Estimates for ideal, clean interfaces

I-42m Cu2ZnGeSe4(101) on Pm-3m KTaO3(110) by ML-estimated r2SCAN+rVV10 => ideal work of separation 0.76 J/m^2
Au(100) (Fm3̄m)/LuNiSb(100) (F4̄3m) interface by ML-estimated r2SCAN+rVV10 (remark: this method failed a lab check: work of separation) => ideal work of separation 2.38 J/m^2
Pt(100) (Fm3̄m)/Li₂Se(111) (Fm3̄m) interface by ML-estimated r2SCAN+rVV10 (remark: this method failed a lab check: work of separation) => ideal work of separation 1.23 J/m^2
BeO(101̄0) (P6₃mc)/TlSbTe₂(0001) (R3̄m) interface by ML-estimated r2SCAN+rVV10 => ideal work of separation 0.29 J/m^2
TaN(112̄0) (P6̄2m)/TaIr₃(100) (Pm3̄m) interface by ML-estimated r2SCAN+rVV10 => ideal work of separation 3.89 J/m^2
BaS(100) (Fm3̄m)/OsAs₂(101) (Pnnm) interface by ML-estimated r2SCAN+rVV10 => ideal work of separation 0.77 J/m^2
InSb(110) (F4̄3m)/GaN(100) (F4̄3m) interface by ML-estimated r2SCAN+rVV10 => ideal work of separation 2.09 J/m^2
Co(0001)/MoB₂(011̄2) (rhombohedral MoB₂ type) stack by ML-estimated r2SCAN+rVV10 (remark: this method has passed no lab check, and failed one on pairs that react) => ideal work of separation 3.74 J/m^2
ZnSe₂(100) (Pa3̄)/BeO(112̄0) (P6₃mc) interface by ML-estimated r2SCAN+rVV10 => ideal work of separation 0.42 J/m^2
Pm-3n V3Sn(100) on Pnma TiB(001) by ML-estimated r2SCAN+rVV10 => ideal work of separation 4.62 J/m^2
FeP₂(001) (Pnnm)/RbYS₂(101̄4) (R3̄m) interface by ML-estimated r2SCAN+rVV10 => ideal work of separation 0.74 J/m^2
Imm2 Cu2SnTe3(101) on Fd-3m Si(111) by ML-estimated r2SCAN+rVV10 (remark: this method failed a lab check: work of separation) => ideal work of separation 1.64 J/m^2
P213 RhSi(110) on Pnma SrNbO3(100) by ML-estimated r2SCAN+rVV10 => ideal work of separation 2.33 J/m^2
DyH₂(110) (Fm3̄m)/NbB(010) (Cmcm) interface by ML-estimated r2SCAN+rVV10 => ideal work of separation 2.5 J/m^2
In(101) (I4/mmm)/V₃Sn(100) (Pm3̄n) interface by ML-estimated r2SCAN+rVV10 => ideal work of separation 2.17 J/m^2
TiO₂(100) (P4₂/mnm)/BaMg₂As₂(101̄1) (P3̄m1) interface by ML-estimated r2SCAN+rVV10 => ideal work of separation 0.68 J/m^2
NiGe(001) (Pnma)/Li₂Te(110) (Fm3̄m) interface by ML-estimated r2SCAN+rVV10 (remark: this method failed a lab check: work of separation) => ideal work of separation 0.64 J/m^2
V₈N(110) (P4₂/mnm)/BaTiO₃(210) (P4mm) interface by ML-estimated r2SCAN+rVV10 (remark: this method failed a lab check: work of separation) => ideal work of separation 2.63 J/m^2
NbGa₃(101) (I4/mmm)/YVO₄(100) (I4₁/amd) interface by ML-estimated r2SCAN+rVV10 (remark: this method failed a lab check: work of separation) => ideal work of separation 0.87 J/m^2
InP(110) (F4̄3m)/Rb₂HgO₂(001) (I4/mmm) interface by ML-estimated r2SCAN+rVV10 => ideal work of separation 0.22 J/m^2
Ta(110) (Im3̄m)/Cr₃C₂(100) (Pnma) interface by ML-estimated r2SCAN+rVV10 => ideal work of separation 5.18 J/m^2
Pm-3m LaB6(111) on I4/mmm Ba2ZrO4(001) by ML-estimated r2SCAN+rVV10 (remark: this method failed a lab check: work of separation) => ideal work of separation 0.79 J/m^2
Sb₂Te₃(0001) (R3̄m)/Rb₂CaH₄(001) (I4/mmm) interface by ML-estimated r2SCAN+rVV10 => ideal work of separation 0.18 J/m^2
P6/mmm HfB2(11-20) on Pm-3n W(100) by ML-estimated r2SCAN+rVV10 => ideal work of separation 5.42 J/m^2
Be(0001)/Hf-terminated HfB₂(0001) (aluminium diboride type) stack by ML-estimated r2SCAN+rVV10 (remark: this method has passed no lab check, and failed one on pairs that react) => ideal work of separation 4.16 J/m^2
PdHg(111) (P4/mmm)/Pt(110) (Fm3̄m) interface by ML-estimated r2SCAN+rVV10 => ideal work of separation 3.4 J/m^2
Nb₅Ge₃(110) (I4/mcm)/La(110) (Fm3̄m) interface by ML-estimated r2SCAN+rVV10 => ideal work of separation 2.83 J/m^2
Ni₃Ge(111) (Pm3̄m)/MgAu(111) (Pm3̄m) interface by ML-estimated r2SCAN+rVV10 => ideal work of separation 2.44 J/m^2
Tb(101̄0) (P6₃/mmc)/LaCu₂(0001) (P6/mmm) interface by ML-estimated r2SCAN+rVV10 => ideal work of separation 2.88 J/m^2
Nb₃Te(100) (Pm3̄n)/Ca₂Si(001) (Pnma) interface by ML-estimated r2SCAN+rVV10 (remark: this method failed a lab check: work of separation) => ideal work of separation 1.78 J/m^2
R-3m RbHoS2(0001) on P4mm BaTiO3(100) by ML-estimated r2SCAN+rVV10 => ideal work of separation 0.47 J/m^2
Nd₂O₃(0001) (P3̄m1)/SrMg₂As₂(0001) (P3̄m1) interface by ML-estimated r2SCAN+rVV10 => ideal work of separation 1 J/m^2